{"formula": "amorphous Ta45Ti28Zr27 oxide", "xc": "ML-r²SCAN+rVV10", "remark": "a learned potential made the glass", "formation energy [eV/atom]": -3.3}
{"formula": "amorphous C55B38N7 at 1.739 g/cm³", "xc": "ML-r²SCAN+rVV10", "remark": "a learned potential made the glass", "formation energy [eV/atom]": 0.3}